Predictions of a model fitted to DFT for materials that may not exist.

At the ML-r2SCAN+U and HSE06 level, sodium tetrachloropalladate (Na₂PdCl₄) in #55 shows an electronic dipole polarizability of 16 Å³ per formula unit.